Estimates, from a fitted model

Columns: ML-estimated energy of formation [eV/atom]; ML-estimated melting point T_m [K]
NbAlRh<sub>2</sub> = -0.74 2035
GdCo<sub>0.8</sub>Cu<sub>0.2</sub>O<sub>2.968</sub> = -2.56 1842
Tl<sub>2</sub>KGdI<sub>6</sub> = -1.23 753
TlAgSe4 = -0.14 707
Rb₂ReSe₂Cl₁₄ = -0.92 499
Al<sub>4</sub>La = -0.39 1498
Co1.13V1.87O4 = -2.21 2052
Rb<sub>2</sub>NaLuCl<sub>6</sub> = -2.44 1065
NaBr<sub>0.45</sub>F<sub>0.55</sub> = -2.44 1072
K<sub>3</sub>SeF = -1.95 1051
Al<sub>3</sub>Cr<sub>4</sub>Mo<sub>2</sub>Cl<sub>3</sub>O<sub>15</sub> = -2.42 1658
HoPCu = -1.07 1840
CeGe₁.₆Au₂.₄ = -0.56 1288
TmGaO<sub>3</sub> = -3.15 2139
ZrSn3 = -0.45 1323
AgBO2 = -1.70 1048
CaSO3 = -2.40 1172
Ba3TiSi2O9 (P-3m1) = -3.37 1871
LaRuBr<sub>6</sub> = -1.31 741
NaTlTe<sub>2</sub> = -0.52 796
Ba<sub>2</sub>Mg<sub>2</sub>BrF<sub>7</sub> = -3.83 1242
K<sub>3</sub>Ag(MoO<sub>4</sub>)<sub>2</sub> = -1.95 1024
La<sub>2</sub>PBr<sub>3</sub> = -2.13 1312
Nb<sub>5</sub>Sc<sub>3</sub> = -0.03 1803